Machine-learning estimates, not calculations

With ML-estimated r²SCAN+rVV10, we obtain for rhombohedral LaAlO3(01-12) covered by fcc Co(110) (remark: this method failed a lab check: work of separation) a work of separation of 1.41 J/m².
Calculations on TaB2(10-12) covered by RuAl(111) with ML-estimated r²SCAN+rVV10 yield a work of separation of 4.81 J/m².